Ga1 Na1 O7 P2 (P2$_{1}$)
functional: ML-DFT-r2SCAN
absolute infrared intensity of the most intense band: 1180 km/mol

Hg2ZnSiS4 (Cm)
functional: ML-DFT-r2SCAN
absolute infrared intensity of the most intense band: 579 km/mol

Al4 Ni3 P6 Se24 (P-1)
functional: ML-r²SCAN+U and HSE06
absolute infrared intensity of the most intense band: 1158 km/mol

Li1 Ni1 O6 Te1 (P4$_{2}$nm)
functional: ML-r²SCAN+U and HSE06
absolute infrared intensity of the most intense band: 1574 km/mol

C1 La2 S1 (I-42d)
functional: ML-DFT-r2SCAN
absolute infrared intensity of the most intense band: 2583 km/mol

Co1 F3 Rb1 (Cmcm)
functional: ML-r²SCAN+U and HSE06
absolute infrared intensity of the most intense band: 237 km/mol

KSmSiS4 (P212121)
functional: ML-r²SCAN+rVV10 and r²SCAN
absolute infrared intensity of the most intense band: 434 km/mol

Al2 Hg1 Sb2 Se8 Te5 Zn6 (P4/nmm)
functional: ML-r²SCAN+rVV10 and r²SCAN
absolute infrared intensity of the most intense band: 1140 km/mol

O4 P1 Y1 (P2$_{1}$/c)
functional: ML-DFT-r2SCAN
absolute infrared intensity of the most intense band: 842 km/mol

F8 Fe2 Pb1 (C2)
functional: ML-r²SCAN+U and HSE06
absolute infrared intensity of the most intense band: 762 km/mol

GaICl6 (P21)
functional: ML-r²SCAN+rVV10 and HSE06
absolute infrared intensity of the most intense band: 297 km/mol

Ba3Sr3As4 (P21/c)
functional: ML-r²SCAN+rVV10 and r²SCAN
absolute infrared intensity of the most intense band: 390 km/mol

Cs1 Pt2 S3 (R-3m)
functional: ML-DFT-r2SCAN
absolute infrared intensity of the most intense band: 183 km/mol

Ag1 F1 O2 (C222$_{1}$)
functional: ML-DFT-r2SCAN
absolute infrared intensity of the most intense band: 282 km/mol

O5 Ta2 (C2)
functional: ML-DFT-r2SCAN
absolute infrared intensity of the most intense band: 1905 km/mol

Al2 Gd1 P3 (Cc)
functional: ML-DFT-r2SCAN
absolute infrared intensity of the most intense band: 691 km/mol

Nb2 O9 Pb3 Zn1 (Cm)
functional: ML-DFT-r2SCAN
absolute infrared intensity of the most intense band: 2788 km/mol

Ca6 Ge1 O8 (P-42$_{1}$m)
functional: ML-DFT-r2SCAN
absolute infrared intensity of the most intense band: 2671 km/mol

Ga1 O6 Pt3 (P1)
functional: ML-r²SCAN+U and PBEsol+U
absolute infrared intensity of the most intense band: 953 km/mol

Na3 Se4 V1 (P-43m)
functional: ML-DFT-r2SCAN
absolute infrared intensity of the most intense band: 723 km/mol

Ac1 O4 P1 (P3$_{1}$21)
functional: ML-DFT-r2SCAN
absolute infrared intensity of the most intense band: 1411 km/mol

C4 O4 Ru1 (C2/m)
functional: ML-r²SCAN+rVV10 and HSE06
absolute infrared intensity of the most intense band: 2989 km/mol

Cd3 Hg2 Se6 Zn1 (Fddd)
functional: ML-r²SCAN+rVV10 and r²SCAN
absolute infrared intensity of the most intense band: 417 km/mol

KBiO2 (R-3m)
functional: ML-DFT-r2SCAN
absolute infrared intensity of the most intense band: 2269 km/mol